Estimates for ideal, clean interfaces

At the ML-r2SCAN+rVV10 level, P4/mmm MnPt(001) on Pmmn RuB2(110) shows a work of separation of 3.81 J/m².
According to ML-r2SCAN+rVV10, the La (111)–rock salt-structured ZrC (001) interface (remark: this method has passed no lab check, and failed one on pairs that react) has a work of separation of 2.16 J/m².
According to ML-r2SCAN+rVV10, FeAl3Si2 (110) (Pbcn) grown on ZnPdF6 (0001) (R-3) (remark: this method failed a lab check: work of separation) has a work of separation of 4.97 J/m².
According to ML-r2SCAN+rVV10, YRh2 (111) (Fd-3m) grown on BeO (0001)A (P63mc) (remark: this method failed a lab check: work of separation) has a work of separation of 2.76 J/m².
According to ML-r2SCAN+rVV10, Pt (111) (Fm-3m) grown on TiAl3 (001) (I4/mmm) has a work of separation of 5.18 J/m².
At the ML-r2SCAN+rVV10 level, ThN (100) (Fm-3m) grown on TlCl (100) (Pm-3m) (remark: this method failed a lab check: work of separation) shows a work of separation of 0.59 J/m².
According to ML-r2SCAN+rVV10, MgAg (111) (Pm-3m) grown on NdCd (111) (Pm-3m) has a work of separation of 1.93 J/m².
According to ML-r2SCAN+rVV10, Ag3AsSe3 (11-20) (R3c) grown on GaO2H (100) (Pnma) has a work of separation of 0.33 J/m².
At the ML-r2SCAN+rVV10 level, Ca (100) (Fm-3m) grown on HfIr3 (111) (Pm-3m) shows a work of separation of 2.5 J/m².
According to ML-r2SCAN+rVV10, PtS (100) (P42/mmc) grown on CaSO4 (100) (Cmcm) has a work of separation of 0.38 J/m².
At the ML-r2SCAN+rVV10 level, Fm-3m Cs2PtCl6(111) on R-3 ScCl3(0001) shows a work of separation of 0.17 J/m².
At the ML-r2SCAN+rVV10 level, YAg (100) (Pm-3m) grown on TbAs (100) (Fm-3m) shows a work of separation of 2.19 J/m².
At the ML-r2SCAN+rVV10 level, ScAl3 (100) (Pm-3m) grown on Pt2Si (101) (I4/mmm) shows a work of separation of 3.17 J/m².
At the ML-r2SCAN+rVV10 level, BaMoO3 (100) (Pm-3m) grown on LuPO4 (110) (I41/amd) (remark: this method failed a lab check: work of separation) shows a work of separation of 0.95 J/m².
According to ML-r2SCAN+rVV10, NdAlO3 (0001) (R-3c) grown on La2O2S (0001) (P-3m1) has a work of separation of 1.1 J/m².
At the ML-r2SCAN+rVV10 level, ErAs (100) (Fm-3m) grown on NbC (100) (Fm-3m) shows a work of separation of 1.19 J/m².
At the ML-r2SCAN+rVV10 level, Pd20Te7 (11-20) (R-3) grown on HfSi (001) (Pnma) shows a work of separation of 3.23 J/m².
According to ML-r2SCAN+rVV10, Li (110) (Im-3m) grown on V (111) (Im-3m) has a work of separation of 2.05 J/m².
At the ML-r2SCAN+rVV10 level, LaMg (100) (Pm-3m) grown on Hf3Al3C5 (0001) (P63/mmc) shows a work of separation of 2.34 J/m².
According to ML-r2SCAN+rVV10, PdGe (011) (Pnma) grown on Ti2GaC (0001) (P63/mmc) has a work of separation of 3.65 J/m².
According to ML-r2SCAN+rVV10, Ti2AlC (0001) (P63/mmc) grown on Ir (111) (Fm-3m) has a work of separation of 6.31 J/m².
At the ML-r2SCAN+rVV10 level, BaMoO4 (112) (I41/a) grown on LaNbO4 (010) (C2/c) shows a work of separation of 0.98 J/m².
At the ML-r2SCAN+rVV10 level, ScS (100) (Fm-3m) grown on Pr2O3 (01-11) (P-3m1) (remark: this method failed a lab check: work of separation) shows a work of separation of 1.09 J/m².
At the ML-r2SCAN+rVV10 level, Pt2Si (101) (I4/mmm) grown on SrZrN2 (10-14) (R-3m) (remark: this method failed a lab check: work of separation) shows a work of separation of 1.75 J/m².